Calculated results with some random noise added

| crystal | case | method | remark | result |
|---|---|---|---|---|
| silicon | single Ga atom replacing Si paired with one Ga atom in place of a host Si atom at nearest-neighbour distance | approximate HSE06 | - | CBM-referenced depth of ε(0/-1) 0.3 eV |
| zinc-blende InP | complex of substitutional C on the P sublattice and Cd substituting for In | approximate HSE06 | C_P–Cd_In can rearrange into a lower defect | -1/-2 thermodynamic level below the CBM 0.95 eV |